Machine-learning estimates, not calculations

Q: What does ML-predicted r²SCAN+rVV10 give for Fm-3m VH2(111) on Fm-3m TiN(100)?
A: The ideal work of separation (W_sep) is 1.53 J/m².

Task: estimate the ML-predicted r²SCAN+rVV10 result for ZrPtGe (100) (Pnma) on a V₃B₄ (001) (Immm) substrate.
Answer: ideal work of separation (W_sep) 4.11 J/m²

Q: What does ML-predicted r²SCAN+rVV10 give for NiB (010) (Cmcm) on a ZrCoBi (110) (F-43m) substrate (remark: this method failed a lab check: work of separation)?
A: The ideal work of separation (W_sep) is 2.47 J/m².

Task: estimate the ML-predicted r²SCAN+rVV10 result for F-43m ZnTe(100) on Pm-3m BaZrO3(100).
Answer: ideal work of separation (W_sep) 1.04 J/m²

Task: estimate the ML-predicted r²SCAN+rVV10 result for CdO (100) (Fm-3m) on a LaCuO₂ (01-12) (R-3m) substrate.
Answer: ideal work of separation (W_sep) 0.97 J/m²

Q: What does ML-predicted r²SCAN+rVV10 give for Sr₂SnS₄ (100) (Ama2) on a RbH (110) (Fm-3m) substrate?
A: The ideal work of separation (W_sep) is 0.65 J/m².

Q: What does ML-predicted r²SCAN+rVV10 give for TiAl (101) in contact with Ti-terminated 211 MAX-structured Ti₂GaC (0001) (remark: this method has passed no lab check, and failed one on pairs that react)?
A: The separation work is 4.03 J/m².

Task: estimate the ML-predicted r²SCAN+rVV10 result for Os (10-11) (P6₃/mmc) on a Zr₅Ge₃ (10-10) (P6₃/mcm) substrate.
Answer: ideal work of separation (W_sep) 5.11 J/m²

Task: estimate the ML-predicted r²SCAN+rVV10 result for CdO (100) (Fm-3m) on a C (111) (Fd-3m) substrate.
Answer: ideal work of separation (W_sep) 1.66 J/m²

Q: What does ML-predicted r²SCAN+rVV10 give for CuAu (101) in contact with fluorite-structured ThO₂ (111) (remark: this method failed a lab check: a work of adhesion's change between two substrates)?
A: The separation work is 0.78 J/m².

Task: estimate the ML-predicted r²SCAN+rVV10 result for TaN (10-11) (P-62m) on a Ta₃B₂ (110) (P4/mbm) substrate.
Answer: ideal work of separation (W_sep) 4.57 J/m²

Task: estimate the ML-predicted r²SCAN+rVV10 result for Fd-3m MgAl2O4(110) on P21/c Ca3WO6(10-1).
Answer: ideal work of separation (W_sep) 2.37 J/m²